Calculated results with some random noise added

4H-SiC (P63mc), single Si vacancy next to one Sc atom in place of a host Si atom by approximate HSE06 (remark: Sc_Si–v_Si(-2) can rearrange into a lower defect; Sc_Si–v_Si(-3) can rearrange into a lower defect; Sc_Si–v_Si can rearrange into a lower defect) => charge transition level (-2/-3) below the conduction band minimum 0.19 eV